# Surrogate-model predictions for materials that may not exist

We ran ML-r2SCAN on MoSi2-type Pd2Hf and found that its electronic density of states at the Fermi level N(EF) is 0.571 per eV per atom.
We ran ML-r2SCAN on Zn2Ir3Ti (Cm) and found that its interband part of Im ε(ω) at a photon energy of 1 eV is 23.6.
When Rb2TeS (Pnma) is calculated with ML-r2SCAN+rVV10 shifted to the HSE06 gap, the static refractive index n(0) is 2.09.
When MgAgScS2Se (Cmcm) is calculated with ML-r2SCAN+SOC, the SOC-corrected r2SCAN band gap is 1.38 eV.
We ran ML-r2SCAN on Ta3AgRa4O12 (Im-3m) and found that its cohesion energy is 6.31 eV per atom.
When Sc4AlGeSe2 (P2/m) is calculated with ML-r2SCAN, the interband part of Im ε(ω) at a photon energy of 1.5 eV is 15.8.
When Ca6Ga18Si2Ir3Pt2 (Pmma) is calculated with ML-r2SCAN, the maximum plasma frequency is 3.84 eV.
We ran ML-r2SCAN on Ti4PtN2Bi (P-6m2) and found that its reflection dip wavelength λ_dip is 518 nm.
We ran ML-r2SCAN shifted to the HSE06 gap on CdInAsTe (Pm) and found that its energy at which direct absorption first reaches 10 per micrometre is 2.21 eV.
When Ni2Ga14Sc17 (C2/m) is calculated with ML-r2SCAN, the intensity reflection coefficient at 650 nm is 54.4 %.
We ran ML-r2SCAN on CoAgLa2 (Fm-3m) and found that its Im(ε) at 633 nm is 20.4.
We ran ML-r2SCAN on Zr4Si2Rh9Au9 (P1) and found that its RMS Fermi velocity is 3.26 ×10⁵ m/s.